ML estimates for possibly hypothetical materials.

ML-DFT (r2SCAN) gives amorphous SiLaTaON (28.5 at.% Si, 6.2 at.% La, 1.8 at.% Ta, 48.2 at.% O and 15.2 at.% N) (remark: a learned potential made the glass) a formation energy of -2.5 eV/atom. ML-DFT (r2SCAN) predicts that amorphous S61Ti32Ta7 oxide (remark: a learned potential made the glass) has a formation energy of -2.3 eV/atom.